Estimates for ideal, clean interfaces

TiPtSn(110)/BiSe2(100) stack; ML-r2SCAN+rVV10; work of separation W_sep 2.24 J m-2
V2AlC(0001)/YN(100) stack; ML-r2SCAN+rVV10 (remark: this method failed a lab check: work of separation); work of separation W_sep 2.1 J m-2
CaO(100)/Bi4Ge3O12(100) stack; ML-r2SCAN+rVV10; work of separation W_sep 0.74 J m-2
Ta5N6(0001)/RbLaS2(0001) stack; ML-r2SCAN+rVV10 (remark: this method failed a lab check: work of separation); work of separation W_sep 0.23 J m-2